ML-r2SCAN meta-GGA predicts that Sc3Bi on amorphous HfO2 with 2 O/nm² between them (remark: a learned potential made the glass; this method failed a lab check) has an effective work function of 3.3 eV. ML-r2SCAN meta-GGA gives a film of Co₃Sr on SiO₂ (remark: a learned potential made the glass; this method failed a lab check) an effective work function of 2.9 eV. ML-r2SCAN meta-GGA predicts that a film of CaHf on HfO₂, interfacial oxygen 4.5 nm⁻² (remark: a learned potential made the glass; this method failed a lab check) has an effective work function of 3.3 eV. ML-r2SCAN meta-GGA predicts that a film of crystalline Ti₃MgN₄ on HfO₂ (remark: a learned potential made the glass; this method failed a lab check) has an effective work function of 3.7 eV. ML-r2SCAN meta-GGA predicts that a film of BiRu on Al₂O₃, interfacial oxygen 2 nm⁻² (remark: a learned potential made the glass; this method failed a lab check) has an effective work function of 4.6 eV. ML-r2SCAN meta-GGA gives a film of BaRu on ZrO₂ (remark: a learned potential made the glass; this method failed a lab check) an effective work function of 3.6 eV. ML-r2SCAN meta-GGA gives W on amorphous ZrO2 (remark: a learned potential made the glass; this method failed a lab check) an effective work function of 4.0 eV. ML-r2SCAN meta-GGA gives a film of crystalline Mo₃WN₄ on ZrO₂ (remark: a learned potential made the glass; this method failed a lab check) an effective work function of 4.0 eV.